Estimates, from a fitted model

Columns: ML-estimated highest phonon frequency [cm-1]; ML-estimated characteristic Debye temperature [K]
Sr₂GaSbN₄ | 764 411
zirconium sesquioxide | 608 541
orthorhombic CaHo₂O₄ (Pnma) | 637 411
Ce₀.₂₄Pr₃.₇₆N₂O₃ | 600 335
YKRb₂F₆ | 462 265
tetragonal calcium peroxide (I4/mmm) | 908 545
Nd₁₃Gd₃O₂₄ | 569 372
CoIn₂Se₄ | 248 194